| Crystal | Symmetry | Case | Functional | WF [eV] |
|---|---|---|---|---|
| Li2CaAu3 | P63/mmc, #194 | (10-12) face | ML-DFT-r2SCAN | 3.17 |